Estimated by a model fitted to DFT

ML-estimated HSE06 hybrid DFT run on 4H-SiC in P63mc, Be on C's site next to interstitial O finished: E_bind for Fermi level at the valence band maximum (> 0 is attractive) = 3.11 eV
ML-r2SCAN meta-GGA run on monoclinic HfO2, diffusion of Hf-site Be via Hf vacancies, -6 charge state finished: migration barrier = 1.82 eV
ML-HSE06 hybrid DFT run on wurtzite GaN in P6_3mc, As substitutional on N next to F in an interstitial position finished: E_bind for Fermi level at the conduction band minimum (> 0 is attractive) = 0.16 eV
ML-estimated HSE06 hybrid DFT run on α-quartz SiO2 in P3221, Be on Si's site next to P on O's site finished: E_bind for Be_Si× + P_O•• ⇌ (Be_Si–P_O)•• (> 0 is attractive) = 6.81 eV
ML-predicted r2SCAN meta-GGA run on corundum Al2O3, diffusion of O-site Br via O vacancies, +3 charge state finished: migration barrier = 2.52 eV
ML-estimated HSE06 hybrid DFT run on tetragonal ZrO2, diffusion of Zr-site Cd via Zr vacancies, -6 charge state finished: migration barrier = 2.63 eV
ML-HSE06 hybrid DFT run on beta-Ga2O3 in C2/m, N on O's site next to W on Ga's site finished: E_bind for N_O× + W_Ga• ⇌ (N_O–W_Ga)• (> 0 is attractive) = 1.28 eV